# Approximate values from a learned model for real and hypothetical materials

compound & space group & system & theory & remark & transition level above valence band (+1/0) [eV] \\
\hline
ordered PbZr$_{0.25}$Ti$_{0.75}$O$_3$ & I4mm & Se on the O site (Se$_{O}$) & ML-hybrid DFT (HSE06) & further charges may be stable & 0.79 \\
PdP2 & C2/c & C on P's site & ML-r²SCAN with HSE06 band edges & further charges may be stable & 0.17 \\
Ga$_4$HfO$_8$ & C2/m & Ga on the Hf site (Ga$_{Hf}$) & ML-hybrid DFT (HSE06) & further charges may be stable & 0.68 \\
Mg$_3$BiAs$_2$P & Pnma & As self-interstitial (As$_{i}$) & ML-r²SCAN+rVV10 with HSE06 band edges & further charges may be stable & 0.56 \\
ordered CaSnAs$_{1.5}$P$_{0.5}$ & C2 & Li on the Ca site (Li$_{Ca}$) & ML-hybrid DFT (HSE06) & further charges may be stable & 0.05 \\
RbUTaO$_6$ & P2$_1$2$_1$2 & vacant O site (Va$_{O}$) & ML-hybrid DFT (HSE06) & further charges may be stable & 3.48 \\
PdCrSnO$_6$ & P4$_2$nm & vacant Pd site (Va$_{Pd}$) & ML-r²SCAN with HSE06 band edges & further charges may be stable & 0.91 \\
BaGa$_2$Ge$_2$O$_8$ & P2$_1$/c & Sb on the Ge site (Sb$_{Ge}$) & ML-r²SCAN with HSE06 band edges & further charges may be stable & 3.61 \\